intermetallic Ti4AgGa5 (P4/mmm) by ML-DFT (r2SCAN) → C33 173 GPa
intermetallic LiZn3GaNi3 (Fmm2) by ML-DFT (r2SCAN) → C33 190 GPa
HfAl3Ga2NiB (Cm) by ML-DFT (r2SCAN) → C33 207 GPa
Ba8CuAs5 (I-4) by ML-r2SCAN+rVV10 → C33 65 GPa
palladium ruthenium silicide Pd2RuSi (Amm2) by ML-DFT (r2SCAN) → C33 289 GPa
Ca5LaGe3 (Imm2) by ML-DFT (r2SCAN) → C33 69 GPa
iron gallium germanide FeGa2Ge (P42/mnm) by ML-DFT (r2SCAN) → C33 183 GPa
OPtZn (P-62m) by ML-DFT (r2SCAN) → C33 204 GPa
manganese copper tin oxide Mn2Cu6SnO12 (Fddd) by ML-r2SCAN+U → C33 258 GPa
intermetallic Sr4Pd2Ga3 (C2/m) by ML-DFT (r2SCAN) → C33 58 GPa
scandium rhodium aluminum nitride Sc2Rh5AlN2 (P4/mbm) by ML-DFT (r2SCAN) → C33 352 GPa
intermetallic Zr3PdAl3Ga2 (P-62m) by ML-DFT (r2SCAN) → C33 212 GPa